Estimated by a model fitted to DFT

At the surrogate r2SCAN+rVV10 level, Nb₂B₃(010) [Cmcm] deposited on MgAl₂Se₄(0001) [R3̄m] (remark: this method failed a lab check: work of separation) shows a work of separation of 1.13 J/m².
At the surrogate r2SCAN+rVV10 level, ThN(100) [Fm3̄m] deposited on Al(100) [Fm3̄m] shows a work of separation of 1.96 J/m².
According to surrogate r2SCAN+rVV10, Im-3m Nb(110) on I4/mmm NbPd3(112) has a work of separation of 4.21 J/m².
According to surrogate r2SCAN+rVV10, R-3m RbLuS2(10-11) on P-3m1 Sm2O2S(01-11) has a work of separation of 0.63 J/m².